Rough figures, taken from calculations and perturbed at random

| Compound | Symmetry | Case | Functional | Remark | Result |
|---|---|---|---|---|---|
| 4H-SiC | - | F interstitial defect complexed with a P-on-C substitution (F_{i}–P_{C}) | approximate hybrid DFT (HSE06) | P_C–F_i(+2) is lower with its parts further apart | E_bind (positive if bound) for (P_{C}–F_{i})^2+ formed from P_{C}^+ + F_{i}^+ -0.34 eV |
| zinc-blende GaAs | F-43m | Ga on As's site next to In on Ga's site | approximate hybrid DFT (HSE06) | - | E_bind (positive if bound) for (Ga_{As}–In_{Ga})^+ formed from Ga_{As}^+ + In_{Ga}^0 0.25 eV |
| diamond-cubic C | Fd-3m, no. 227 | interstitial Fe (Fe_{i}) diffusion, 1+ charge state, unpaired electrons: 1 | approximate hybrid DFT (HSE06) | - | ΔE_m for 3D migration 1.2 eV |
| Si | - | C on a lattice site complexed with Bi on a lattice site (C_{Si}–Bi_{Si}) | approximate hybrid DFT (HSE06) | - | E_bind (positive if bound) for (Bi_{Si}–C_{Si})^0 formed from Bi_{Si}^0 + C_{Si}^0 0.29 eV |
| AlN | - | Y-on-Al substitution complexed with a Ge-on-Al substitution (Y_{Al}–Ge_{Al}) | approximate hybrid DFT (HSE06) | the host may rearrange around Ge_Al–Y_Al(-1); the host may rearrange around Ge_Al–Y_Al(-2); some electrons of Ge_Al–Y_Al(-2) may be the host's own; a lower state of Ge_Al–Y_Al(-2) may be missing | (2-/-) charge transition level above the VBM 5.03 eV |
| ordered Hf0.5Zr0.5O2 | Pc, no. 7 | La-on-Zr substitution complexed with a La-on-Zr substitution (La_{Zr}–La_{Zr}), atomically ordered alloy | approximate hybrid DFT (HSE06) | La_Zr–La_Zr(0) has rearranged away from the named sites; the host may rearrange around La_Zr–La_Zr(0) | E_bind (positive if bound) for (La_{Zr}–La_{Zr})^0 formed from La_{Zr}^0 + La_{Zr}^0 1 eV |
| low quartz (SiO2) | - | N-on-O substitution complexed with a C-on-Si substitution (N_{O}–C_{Si}) | approximate hybrid DFT (HSE06) | - | E_bind (positive if bound) for (C_{Si}–N_{O})^0 formed from C_{Si}^0 + N_{O}^0 0.56 eV |
| wurtzite GaN | P63mc | vacancy of Ga next to interstitial F | approximate hybrid DFT (HSE06) | v_Ga–F_i can rearrange into a lower defect | (2-/-) charge transition level below the CBM 1.11 eV |